Predictions of a model fitted to DFT for materials that may not exist.

a-Te-Si-Sb-S (27 at.% Si, 14 at.% Sb and 10 at.% S, balance Te) by ML-r2SCAN+rVV10 (remark: a learned potential made the glass) -> density 4.38 g/cm³
a-P-Nb-W-O (cation ratio P:Nb:W = 76:21:3) by ML-r2SCAN+rVV10 (remark: a learned potential made the glass) -> density 3.16 g/cm³
amorphous Ta-Ni-Zr alloy (10 at.% Ni and 7 at.% Zr, balance Ta) by ML-DFT (r2SCAN) (remark: a learned potential made the glass) -> density 14.94 g/cm³
amorphous Ta64Bi36 oxide by ML-r2SCAN+rVV10 (remark: a learned potential made the glass) -> density 8.15 g/cm³
a-Se-Ba (31 at.% Ba, balance Se) by ML-r2SCAN+rVV10 (remark: a learned potential made the glass) -> density 4.98 g/cm³
a-Hf-Al-Nb-O (cation ratio Hf:Al:Nb = 78:19:3) by ML-r2SCAN+rVV10 (remark: a learned potential made the glass) -> density 8.46 g/cm³
a-As-Se-Sb-Zr (28 at.% Se, 26 at.% Sb and 16 at.% Zr, balance As) by ML-r2SCAN+rVV10 (remark: a learned potential made the glass) -> density 5.41 g/cm³
amorphous Fe-W-Co-B alloy (18 at.% W, 12 at.% Co and 10 at.% B, balance Fe) by ML-DFT (r2SCAN) (remark: a learned potential made the glass) -> density 10.49 g/cm³
amorphous indium aluminum tin zinc oxide (In0.61Al0.18Sn0.12Zn0.09O1.515) by ML-r2SCAN+rVV10 (remark: a learned potential made the glass) -> density 6.21 g/cm³
amorphous As23Ge28Nb20P29 by ML-r2SCAN+rVV10 (remark: a learned potential made the glass) -> density 5.30 g/cm³
amorphous Si51Co28P21 oxide by ML-r2SCAN+rVV10 (remark: a learned potential made the glass) -> density 2.80 g/cm³
a-(Zr0.86Si0.14)O2 by ML-r2SCAN+rVV10 (remark: a learned potential made the glass) -> density 5.09 g/cm³